Estimated by a model fitted to DFT

## LiZn (100) (Fd3̄m)/Sr (0001) (P6₃/mmc) interface
ML-predicted r2SCAN+rVV10 results
work of separation: 1.06 J/m²

## W₂C (010) (Pbcn)/SbI₃ (011̄2) (R3̄) interface
ML-predicted r2SCAN+rVV10 results
remark: this method failed a lab check: work of separation
work of separation: 2.42 J/m²

## Fm-3m Pt(111) on P4/mbm Hf3Ge2(110)
ML-predicted r2SCAN+rVV10 results
work of separation: 5.25 J/m²

## HfB₂ (101̄1) (P6/mmm)/SrMg₂As₂ (0001) (P3̄m1) interface
ML-predicted r2SCAN+rVV10 results
remark: this method failed a lab check: work of separation
work of separation: 1.48 J/m²

## CuAu (001) (P4/mmm)/Pd₁₃Te₃ (100) (Fd3̄m) interface
ML-predicted r2SCAN+rVV10 results
work of separation: 3.36 J/m²

## CaSe (100) (Fm3̄m)/MgAl₂O₄ (100) (Fd3̄m) interface
ML-predicted r2SCAN+rVV10 results
work of separation: 1.4 J/m²

## ScNiSb (110) (F4̄3m)/GaSb (110) (F4̄3m) interface
ML-predicted r2SCAN+rVV10 results
work of separation: 2.05 J/m²

## Mg (0001)/Li₃PO₄ (010) stack
ML-predicted r2SCAN+rVV10 results
remark: this method failed a lab check: a work of adhesion's change between two substrates
work of separation: 0.42 J/m²

## Mo (110) (Im3̄m)/ThO₂ (110) (Fm3̄m) interface
ML-predicted r2SCAN+rVV10 results
remark: this method failed a lab check: work of separation
work of separation: 1.3 J/m²

## Pt₂Si (100) (I4/mmm)/Be (0001) (P6₃/mmc) interface
ML-predicted r2SCAN+rVV10 results
work of separation: 3.27 J/m²

## Sc₂C (0001) (P3̄m1)/CoCr₂O₄ (111) (Fd3̄m) interface
ML-predicted r2SCAN+rVV10 results
remark: this method failed a lab check: work of separation
work of separation: 3.23 J/m²

## Ba₄Sb₂O (101) (I4/mmm)/CdAs₂ (100) (I4₁22) interface
ML-predicted r2SCAN+rVV10 results
work of separation: 1.03 J/m²